Approximate values from a learned model for materials that may not exist (not simulated directly).

Q: What does ML-r2SCAN give for calcium copper selenide (Ca2Cu5Se5) (space group Pmmm, #47)?
A: The sunlight absorbed by an opaque piece is 71.2 %.

Task: estimate the ML-r2SCAN result for Hf2Ir5GePt2 (space group P4/mbm, #127).
Answer: sunlight absorbed by an opaque piece 44.5 %

Q: What does ML-r2SCAN give for aluminum rhodium antimonide (Al2RhSb) (space group Pmma, #51)?
A: The sunlight absorbed by an opaque piece is 40.9 %.

Q: What does ML-r2SCAN give for Y2Rh3Au intermetallic (space group R-3m, #166)?
A: The sunlight absorbed by an opaque piece is 37.3 %.

Q: What does ML-r2SCAN give for LaIr2GaSn (space group P4/nmm)?
A: The sunlight absorbed by an opaque piece is 44.9 %.

Task: estimate the ML-r2SCAN result for titanium silver carbide (Ti5Ag2C3) (space group R-3m, #166).
Answer: sunlight absorbed by an opaque piece 45.5 %

Task: estimate the ML-r2SCAN result for CaPt2Au3 (space group P6/mmm).
Answer: sunlight absorbed by an opaque piece 38.6 %

Q: What does ML-r2SCAN give for zirconium aluminum carbide (Zr3AlC) (space group Pm-3m, #221)?
A: The sunlight absorbed by an opaque piece is 50.3 %.

Q: What does ML-r2SCAN give for MgScGa2 intermetallic (space group R-3m, #166)?
A: The sunlight absorbed by an opaque piece is 38.9 %.

Task: estimate the ML-r2SCAN result for Ti3Zn2In2Sn2Au7 (space group P4/mmm, #123).
Answer: sunlight absorbed by an opaque piece 38.6 %

Task: estimate the ML-r2SCAN result for TaV3Ga2 intermetallic (space group C2/m, #12).
Answer: sunlight absorbed by an opaque piece 42.6 %

Q: What does ML-r2SCAN give for La2SrZn5 intermetallic (space group Cmcm, #63)?
A: The sunlight absorbed by an opaque piece is 35.1 %.

Q: What does ML-r2SCAN give for FeAl4Be (space group I41/amd)?
A: The sunlight absorbed by an opaque piece is 41.2 %.

Task: estimate the ML-r2SCAN result for La2Pt4AuSb3 (space group P-4m2).
Answer: sunlight absorbed by an opaque piece 47.7 %

Q: What does ML-r2SCAN give for barium iridium arsenide (BaIr6As4) (space group P-6m2, #187)?
A: The sunlight absorbed by an opaque piece is 49.8 %.

Q: What does ML-r2SCAN give for Cu4MoAu3 (space group P4/mmm)?
A: The sunlight absorbed by an opaque piece is 29.3 %.